Machine-learning estimates for possibly hypothetical materials (not calculations).

orthorhombic Sr$_{2}$CaV$_{2}$O$_{8}$ (C222$_{1}$) by ML-DFT-r2SCAN -> mean linear thermal expansion at 300 K 12 ppm/K
tetragonal RuPdPt$_{14}$ (P4/mmm) by ML-DFT-r2SCAN -> mean linear thermal expansion at 300 K 9 ppm/K
orthorhombic BaMg$_{3}$O$_{4}$ (Cmmm) by ML-DFT-r2SCAN -> mean linear thermal expansion at 300 K 14 ppm/K
monoclinic LiBaMgSiN$_{3}$ (C2/m) by ML-DFT-r2SCAN -> mean linear thermal expansion at 300 K 11 ppm/K
tetragonal TaCu$_{3}$ (P4/nmm) by ML-r²SCAN, quasi-harmonic to first order -> mean linear thermal expansion at 300 K by r2SCAN 12 10⁻⁶/K
monoclinic Na$_{3}$LiCo$_{4}$O$_{8}$ (Cm) by ML-r²SCAN, quasi-harmonic to first order -> mean linear thermal expansion at 300 K by r2SCAN 11 10⁻⁶/K
tetragonal MgZnSi$_{4}$Ag$_{4}$ (I$\bar{4}$m2) by ML-DFT-r2SCAN -> mean linear thermal expansion at 300 K 17 ppm/K
tetragonal Gd$_{2}$Al$_{2}$ZnFeCo$_{2}$ (P4mm) by ML-r²SCAN, quasi-harmonic to first order -> mean linear thermal expansion at 300 K by r2SCAN 12 10⁻⁶/K
tetragonal GaO (P4/mbm) by ML-DFT-r2SCAN -> mean linear thermal expansion at 300 K 5 ppm/K
orthorhombic Zn$_{4}$SnGe$_{3}$Sb$_{8}$ (P2$_{1}$2$_{1}$2) by ML-r²SCAN, quasi-harmonic to first order -> mean linear thermal expansion at 300 K by r2SCAN 8 10⁻⁶/K
tetragonal CaZrCuSb$_{2}$Te$_{6}$ (I$\bar{4}$2d) by ML-r²SCAN+rVV10 -> mean linear thermal expansion at 300 K 16 ppm/K
B2AsP (Pmn21) by ML-DFT-r2SCAN -> mean linear thermal expansion at 300 K 4 ppm/K
monoclinic Hf$_{2}$Al$_{6}$AsRu$_{4}$ (P2$_{1}$/m) by ML-DFT-r2SCAN -> mean linear thermal expansion at 300 K 8 ppm/K
SbBiO4 (I41/a) by ML-r²SCAN, quasi-harmonic to first order -> mean linear thermal expansion at 300 K by r2SCAN 8 10⁻⁶/K
orthorhombic Ba$_{2}$MgZnInGe$_{3}$ (Immm) by ML-DFT-r2SCAN -> mean linear thermal expansion at 300 K 18 ppm/K
monoclinic Ca$_{12}$SiTe$_{4}$Se$_{6}$ (Cm) by ML-r²SCAN+rVV10 -> mean linear thermal expansion at 300 K 14 ppm/K
rhombohedral Y$_{3}$ScAl$_{4}$Si$_{12}$ (R3c) by ML-r²SCAN, quasi-harmonic to first order -> mean linear thermal expansion at 300 K by r2SCAN 10 10⁻⁶/K
triclinic Ca$_{8}$GeH$_{9}$Rh$_{3}$ (P1) by ML-r²SCAN, quasi-harmonic to first order -> mean linear thermal expansion at 300 K by r2SCAN 16 10⁻⁶/K
monoclinic Sc$_{6}$Ga$_{2}$Ag$_{5}$ (P2$_{1}$/m) by ML-r²SCAN, quasi-harmonic to first order -> mean linear thermal expansion at 300 K by r2SCAN 14 10⁻⁶/K
tetragonal Tl$_{2}$Cr$_{3}$Cu$_{21}$B$_{7}$S$_{34}$ (I$\bar{4}$2m) by ML-r²SCAN, quasi-harmonic to first order -> mean linear thermal expansion at 300 K by r2SCAN 10 10⁻⁶/K
orthorhombic YOsB$_{2}$ (Pnma) by ML-r²SCAN, quasi-harmonic to first order -> mean linear thermal expansion at 300 K by r2SCAN 6 10⁻⁶/K
orthorhombic Ru$_{2}$SnSi$_{2}$ (Pmc2$_{1}$) by ML-DFT-r2SCAN -> mean linear thermal expansion at 300 K 8 ppm/K
tetragonal V$_{2}$Rh (P4$_{2}$/mnm) by ML-r²SCAN, quasi-harmonic to first order -> mean linear thermal expansion at 300 K by r2SCAN 7 10⁻⁶/K
orthorhombic Al$_{24}$Cr$_{15}$Fe$_{4}$Co$_{5}$ (Immm) by ML-r²SCAN, quasi-harmonic to first order -> mean linear thermal expansion at 300 K by r2SCAN 11 10⁻⁶/K